Machine-learning estimates, not calculations

| compound | functional | remark | work of separation [J/m^2] |
|---|---|---|---|
| Li(110) on an Ir(100) substrate | ML-estimated r2SCAN+rVV10 | - | 3.87 |
| MoP(10-11) on a Rh2O3(010) substrate | ML-estimated r2SCAN+rVV10 | this method failed a lab check: work of separation | 3.27 |
| Pnma Nb2C(100) on Pna21 MgSiN2(120) | ML-estimated r2SCAN+rVV10 | this method failed a lab check: work of separation | 3.66 |
| P4/mmm PdHg(111) on I-42d CuGaS2(101) | ML-estimated r2SCAN+rVV10 | this method failed a lab check: work of separation | 1.16 |
| V3Si(110) on a NaF(100) substrate | ML-estimated r2SCAN+rVV10 | this method failed a lab check: work of separation | 0.84 |
| BaSnO3(110) on a ZnAl2Te4(100) substrate | ML-estimated r2SCAN+rVV10 | - | 0.4 |
| P6422 TaSi2(10-11) on Pnma SrCaSi(001) | ML-estimated r2SCAN+rVV10 | this method failed a lab check: work of separation | 1.99 |
| Ti3Al(0001) on a Co2MnGa(110) substrate | ML-estimated r2SCAN+rVV10 | - | 4.61 |
| Fe2B(001) on a PdHg(101) substrate | ML-estimated r2SCAN+rVV10 | - | 2.84 |
| Be(0001) on a NbB(001) substrate | ML-estimated r2SCAN+rVV10 | - | 3.61 |
| Pnma Mg2SiO4(101) on P-3m1 Ge2As2Te5(0001) | ML-estimated r2SCAN+rVV10 | - | 0.48 |
| SrHg(100) on a MoP(10-10) substrate | ML-estimated r2SCAN+rVV10 | - | 2.35 |
| Mo3Ge(110) on a Pd16S7(110) substrate | ML-estimated r2SCAN+rVV10 | - | 3.98 |
| ZrGe(110) on a SmRh(110) substrate | ML-estimated r2SCAN+rVV10 | - | 2.49 |
| ThTe(111) on a TiIr3(100) substrate | ML-estimated r2SCAN+rVV10 | - | 4.05 |
| I-4 Zr3Te(100) on Fm-3m SrO(100) | ML-estimated r2SCAN+rVV10 | this method failed a lab check: work of separation | 1.15 |
| LaSe(100) on an Ag3AsS3(11-20) substrate | ML-estimated r2SCAN+rVV10 | this method failed a lab check: work of separation | 1.3 |
| Pm-3m MgAg(110) on Fm-3m NdS(100) | ML-estimated r2SCAN+rVV10 | - | 1 |
| YPt2(100) on a HfSiS(001) substrate | ML-estimated r2SCAN+rVV10 | - | 1.38 |
| Co2MnSi(211) on a CeO2(111) substrate | ML-estimated r2SCAN+rVV10 | this method failed a lab check: work of separation | 1.95 |
| LiAlGe(110) on a TiO2(110) [P42/mnm] substrate | ML-estimated r2SCAN+rVV10 | - | 0.97 |
| ErMg(110) on a HfH2(101) substrate | ML-estimated r2SCAN+rVV10 | - | 2.21 |
| Ni3Se2(11-20) on a Sr(0001) substrate | ML-estimated r2SCAN+rVV10 | - | 2.05 |
| PdGa(100) on a SrZnF4(001) substrate | ML-estimated r2SCAN+rVV10 | this method failed a lab check: work of separation | 0.5 |